ML estimates for materials that may not exist (not simulated directly).

ML-r2SCAN shifted to the HSE06 gap run on HfZrSn2P4Se16 [P2_1/c, monoclinic] finished: efficiency of an ideal solar cell 0.5 μm thick by direct absorption = 22.6 %
ML-DFT (PBEsol) run on Ni3Rh2Pt6 [P-1, triclinic] finished: largest atomic moment = 0.79 μB
ML-r2SCAN and r2SCAN+rVV10 run on Se2S [P21] finished: highest polar longitudinal frequency = 364 cm-1
ML-r2SCAN meta-GGA run on La3MgCo [C2/m] finished: sunlight absorbed by an opaque piece = 37.7 %
ML-r2SCAN+rVV10 with HSE06 band edges run on gallium arsenide (100) [F-43m] deposited on cadmium chloride (0001) [R-3m] finished: conduction offset (film less substrate) = 0.81 eV
ML-r2SCAN meta-GGA run on Ca4HfSn4Au3 [Cm] finished: interband ε2 (0.75 eV) = 17.9
ML-r2SCAN+rVV10 run on Ir(001) on B-ended W2B(001) (CuAl2 structure) finished: spacing = 1.42 Å
ML-r2SCAN+rVV10 and r2SCAN run on InMoTe3 [Pm, monoclinic] finished: total infrared intensity = 544 km/mol